Surrogate-model predictions

Crystal  Case  Functional  Remark  Distance of the -3/-4 level below the conduction band [eV]
monoclinic HfO2  V_Hf-V_Hf pair  ML-HSE06  shallow levels aren't counted  3.43